Surrogate-model predictions

- 4H-silicon carbide [P63mc, hexagonal], tantalum-on-silicon substitution paired with a germanium-on-silicon substitution (TaSi–GeSi): ML-hybrid DFT (HSE06) complex binding energy (isolated defects minus complex) for neutral defects 0.01 eV
- monoclinic hafnia, lithium interstitial paired with the hydrogen interstitial (Li(i)–H(i)): estimated hybrid DFT (HSE06) (remark: shallow levels aren't counted) transition level (0/2+) above E_v 3.71 eV
- gallium(III) nitride [P63mc, hexagonal], migration of the Cl(N)–V(N) pair, wurtzite, singly positive: surrogate DFT (r2SCAN) migration barrier 4.37 eV